compound & space group & case & method & remark & result \\
\hline
Cd3SbI2F & Pm & - & ML-r2SCAN+rVV10 & - & predicted bandgap energy 0.8 eV \\
triclinic Ag$_5$O$_5$N & P-1, no. 2 & - & ML-r2SCAN+U+rVV10 & - & modulus of rigidity 11 GPa \\
amorphous C72B22Ba6 oxide & - & - & ML-r2SCAN+rVV10 & a learned potential made the glass & dens. 2.9 g/cm3 \\
amorphous 72.6TiO$_2$·21Al$_2$O$_3$·6.4Ta$_2$O$_5$ & - & - & ML-DFT-r2SCAN & a learned potential made the glass & predicted bandgap with tail states 2.9 eV \\
Fm-3m Cu(111) on Cmce Ga(001) & - & - & ML-r2SCAN+rVV10 & this method failed a lab check & interface separation energy 2.3 J m⁻² \\
tetragonal V-Cr-Cu compound V$_{14}$Cr$_7$Cu$_3$ & I4/mmm, no. 139 & - & ML-DFT-r2SCAN & - & B$_0$ 140 GPa \\
monoclinic IrCo$_3$Ga$_2$ScLa & P2$_1$/c, no. 14 & - & ML-DFT-r2SCAN & - & B$_0$ 108 GPa \\
orthorhombic Mn$_2$Zr$_2$Sb$_3$PSe$_{12}$ & Pmm2, no. 25 & - & ML-r2SCAN and r2SCAN+rVV10 & - & static dielectric constant 30 \\
hexagonal zinc selenide (10-10) with a cubic ScAuSn(110) overlayer & - & - & ML-r2SCAN+rVV10 with HSE06 band edges & - & barrier height for holes going from the film to the substrate 1.7 eV \\
amorphous SiO$_2$/HfO$_2$ gate stack with 75% Tb–25% La oxide dipole layer & - & - & ML-DFT-r2SCAN & a learned potential made the glass; this method failed a lab check; the HfO2 is largely crystalline & Vth change -0.48 V \\
orthorhombic Ti-In-Ga-Pt compound Ti$_3$In$_4$Ga$_4$Pt$_3$ & Cmmm, no. 65 & - & ML-DFT-r2SCAN & - & B$_0$ 117 GPa \\
monoclinic Mg-Al-Ru compound Mg$_2$AlRu$_2$ & Pm, no. 6 & - & ML-r2SCAN+rVV10 & - & Drude plasma energy ħΩ_p 3.4 eV \\
VNi2 on GaN(0001) & - & - & ML-DFT-r2SCAN & - & areal energy density of the interface 1.9 J m⁻² \\
tetragonal rubidium magnesium manganese chloride Rb$_2$MgMnCl$_6$ & P4$_2$/mmc, no. 131 & - & ML-r2SCAN+rVV10 & - & m$_h$ 2.7 mₑ \\
zircon-type yttrium orthovanadate (100) with a cubic lithium sulfide (110) overlayer & - & - & ML-r2SCAN+rVV10 with HSE06 band edges & - & barrier height for holes going from the film to the substrate 2.5 eV \\
triclinic C$_{17}$H$_{17}$BrO$_3$ & P-1, no. 2 & (110) slab & ML-DFT-r2SCAN & - & γ$_{surf}$ 0.0 J m⁻² \\
CsSrScF6 & P-6 & - & ML-DFT-r2SCAN & - & ΔH$_f$ -3.9 eV/atom \\
monoclinic tungsten nickel phosphide WNi$_3$P$_4$ & P2$_1$/m, no. 11 & (010) slab & ML-DFT-r2SCAN & - & γ$_{surf}$ 1.3 J m⁻² \\
amorphous In79La16Ti5 oxide & - & - & ML-r2SCAN+rVV10 & a learned potential made the glass & E$_{form}$ -2.2 eV/atom \\
rhombohedral yttrium copper oxide Y$_3$CuO$_6$ & R-3, no. 148 & Y vacancy hopping, ion charge: 2, path: the easiest & ML-HSE06 on a learned potential's paths & - & migration barrier E$_m$ 2.1 eV \\
amorphous Si30.6Al8.8Ca2.5O20.3N37.7 & - & - & ML-r2SCAN+rVV10 & a learned potential made the glass & Young's modulus 185 GPa \\
tetragonal W-Co-Rh compound WCo$_5$Rh$_4$ & P4/mmm, no. 123 & - & ML-DFT-r2SCAN & - & modulus of rigidity 102 GPa \\
monoclinic CoCr$_2$Sc$_2$Y$_2$Te$_8$ & C2/m, no. 12 & - & ML-DFT-r2SCAN & - & modulus of rigidity 30 GPa \\
tetragonal Y-Co-Bi-Rh compound Y$_{12}$Co$_3$BiRh$_2$ & P4/nmm, no. 129 & - & ML-DFT-r2SCAN & - & Drude plasma energy ħΩ_p 1.6 eV \\
R-3m TlBiTe2(0001) on R-3m TlSbTe2(0001), fit 2 & - & - & ML-r2SCAN+rVV10 with HSE06 band edges & - & barrier height for holes going from the film to the substrate -0.3 eV \\
wurtz-stannite Cu$_2$HgSiSe$_4$(110)/trigonal BaMg$_2$Sb$_2$(0001) stack & - & - & ML-r2SCAN+rVV10 & this method failed a lab check & interface separation energy 0.6 J m⁻² \\
orthorhombic TaLiO$_2$F$_2$ & Cmcm, no. 63 & - & ML-DFT-HSE06 & - & predicted bandgap energy 5.3 eV \\
orthorhombic Ga$_2$CuAsTe$_2$ & Cmc2$_1$, no. 36 & (110) slab & ML-r2SCAN+rVV10 & - & IP 4.9 eV \\
tetragonal Ca$_5$Ge$_4$Se & I4/m, no. 87 & (310) slab & ML-r2SCAN+rVV10 & - & γ$_{surf}$ 0.7 J m⁻² \\
orthorhombic GeSb$_4$Se$_7$ & Pnma, no. 62 & - & ML-r2SCAN+D4 & - & ΔH$_f$ -0.3 eV/atom \\
rhombohedral Li-Sc-Pd-In compound Li$_3$Sc$_3$Pd$_2$In$_2$ & R-3m, no. 166 & (11-20) slab & ML-DFT-r2SCAN & - & vacuum work function 3.4 eV \\
trigonal CrTe$_2$Cl$_{12}$ & P-3m1, no. 164 & - & ML-r2SCAN+U+rVV10 & - & m$_h$ 8 mₑ \\